Surrogate-model predictions

Formula & Functional & Remark & Work of separation [J m-2] \\
\hline
Imm2 Cu2SnTe3(121) on Cmc21 Zn2PN3(100) & surrogate r2SCAN+rVV10 & this method failed a lab check: work of separation & 0.7 \\